Machine-learning estimates, not calculations

estimated r2SCAN+rVV10 run on P63mc InN(10-10) on F-43m BeTe(100) finished: work of separation (WoS) = 2.07 J/m^2